Machine-learning estimates, not calculations

formula, functional, remark, result
C2/c Pd5B2(100) on Pm-3m Sr3BiN(100), estimated r²SCAN+rVV10, this method failed a lab check: work of separation, separation work 1.74 J m⁻²
P4/nmm CuMnAs(001) on Fm-3m Au(100), estimated r²SCAN+rVV10, -, separation work 3.1 J m⁻²
fcc Al (111)/cubic K2PtCl6 (110) stack, estimated r²SCAN+rVV10, this method failed a lab check: work of separation, separation work 0.44 J m⁻²
P63/mmc Cd(10-10) on Cmcm Fe3Al2Si4(021), estimated r²SCAN+rVV10, -, separation work 1.66 J m⁻²
C2/m BiSe2(10-1) on P-62m CaAgP(10-10), estimated r²SCAN+rVV10, -, separation work 1.77 J m⁻²
δ-Ni2Si (100)/cubic SrHg (110) stack, estimated r²SCAN+rVV10, -, separation work 2.32 J m⁻²
orthorhombic Pd3Te2 (110)/monoclinic Ni3Sn4 (100) stack, estimated r²SCAN+rVV10, -, separation work 2.49 J m⁻²
CsCl-type PrCd (111)/apatite Ca5P3O12F (0001) stack, estimated r²SCAN+rVV10, this method failed a lab check: work of separation, separation work 1.25 J m⁻²
hexagonal CdS (10-10)/rhombohedral CuInO2 (01-12) stack, estimated r²SCAN+rVV10, -, separation work 0.67 J m⁻²
hexagonal Be (10-10)/tetragonal NbTe4 (100) stack, estimated r²SCAN+rVV10, -, separation work 1 J m⁻²
bcc W (100)/tetragonal WSi2 (001) stack, estimated r²SCAN+rVV10, -, separation work 6.15 J m⁻²
CoAl(110) on Mo5Si3(101) (W5Si3 structure), estimated r²SCAN+rVV10, "this method has passed no lab check, and failed one on pairs that react", ideal work of separation (W_sep) 3.99 J m⁻²
I4/mmm Pt2Si(101) on R-3m Ti5Al2C3(0001), estimated r²SCAN+rVV10, -, separation work 4.39 J m⁻²
orthorhombic IrSi (010)/hexagonal Sr (0001) stack, estimated r²SCAN+rVV10, -, separation work 2.54 J m⁻²
tetragonal Ni3P (110)/hexagonal TiB2 (10-12) stack, estimated r²SCAN+rVV10, -, separation work 3.67 J m⁻²
cubic NiAl (110)/cubic ScSe (100) stack, estimated r²SCAN+rVV10, -, separation work 1.52 J m⁻²
Im-3m Ir3Ge7(110) on Pnma Cr3C2(101), estimated r²SCAN+rVV10, -, separation work 3.2 J m⁻²
WC-type MoP (10-10)/monoclinic TaTe2 (20-1) stack, estimated r²SCAN+rVV10, -, separation work 0.56 J m⁻²
cubic TiRu (100)/cubic CaO (100) stack, estimated r²SCAN+rVV10, this method failed a lab check: work of separation, separation work 1.33 J m⁻²
tetragonal BaMoO4 (001)/cubic RbF (100) stack, estimated r²SCAN+rVV10, -, separation work 0.53 J m⁻²
hexagonal LaCu2 (10-11)/tetragonal CoSn2 (100) stack, estimated r²SCAN+rVV10, -, separation work 1.98 J m⁻²
Os (0001) on an orthorhombic perovskite-type LaScO3 (100) substrate, estimated r²SCAN+rVV10, this method failed a lab check: a work of adhesion's change between two substrates, ideal work of separation (W_sep) 1.65 J m⁻²
Pm-3m LaPb3(100) on P42/mnm MoO2(100), estimated r²SCAN+rVV10, -, separation work 1.82 J m⁻²
MAX-phase Ti2GaN (0001)/orthorhombic Pd7Se4 (100) stack, estimated r²SCAN+rVV10, -, separation work 4.23 J m⁻²
Cmcm Y3Ge4(001) on Pm-3m TiRu(111), estimated r²SCAN+rVV10, -, separation work 3.57 J m⁻²
cubic V3Sb (110)/hexagonal WC (10-10) stack, estimated r²SCAN+rVV10, -, separation work 5.59 J m⁻²
bcc W (110)/cubic Cu3TaSe4 (100) stack, estimated r²SCAN+rVV10, this method failed a lab check: work of separation, separation work 1.64 J m⁻²
Ce (111) on a N-ended antiperovskite-type Ti3AlN (111) substrate, estimated r²SCAN+rVV10, "this method has passed no lab check, and failed one on pairs that react", ideal work of separation (W_sep) 3 J m⁻²
orthorhombic Bi2TeO5 (100)/tetragonal BaO2 (001) stack, estimated r²SCAN+rVV10, -, separation work 0.55 J m⁻²
Al (001) on an In2O3 (110) (bixbyite type) substrate, estimated r²SCAN+rVV10, this method failed a lab check: a work of adhesion's change between two substrates, ideal work of separation (W_sep) 2.19 J m⁻²
cubic ScSe (100)/tetragonal TmOI (001) stack, estimated r²SCAN+rVV10, this method failed a lab check: work of separation, separation work 0.78 J m⁻²
tetragonal Nb4O5 (100)/trirutile Bi2MgO6 (100) stack, estimated r²SCAN+rVV10, this method failed a lab check: work of separation, separation work 5.38 J m⁻²